Machine-learning estimates, not calculations

We ran ML-r2SCAN+rVV10 on I4/mcm Co2B(101) on P6/mmm LaZn5(10-10) and found that its interfacial work of separation is 3.44 J m-2.